Surrogate-model predictions

According to ML-predicted r2SCAN+rVV10, cubic germanium telluride (100) grown on magnesium chloride (0001) has an ideal work of separation (W_sep) of 0.2 J/m².
According to ML-predicted r2SCAN+rVV10, thallium fluoride (100) grown on rubidium chloride (100) has an ideal work of separation (W_sep) of 0.24 J/m².
At the ML-predicted r2SCAN+rVV10 level, scandium arsenide (100) grown on Nb6C5(021) shows an ideal work of separation (W_sep) of 1.76 J/m².
At the ML-predicted r2SCAN+rVV10 level, Fd-3m Si(110) on Pbcn AlTaO4(010) shows an ideal work of separation (W_sep) of 1.06 J/m².
At the ML-predicted r2SCAN+rVV10 level, palladium monogermanide (111) grown on samarium oxysulfide (0001) (remark: this method failed a lab check: work of separation) shows an ideal work of separation (W_sep) of 1.12 J/m².
At the ML-predicted r2SCAN+rVV10 level, aluminum phosphide (110) grown on monoclinic alumina(100) shows an ideal work of separation (W_sep) of 0.56 J/m².
At the ML-predicted r2SCAN+rVV10 level, CoAl(110) on PbF2(111) (fluorite structure) (remark: this method failed a lab check: a work of adhesion's change between two substrates) shows a separation work of 1.06 J/m².
According to ML-predicted r2SCAN+rVV10, P213 RhSi(100) on Pnma MoGe2(101) has an ideal work of separation (W_sep) of 2.66 J/m².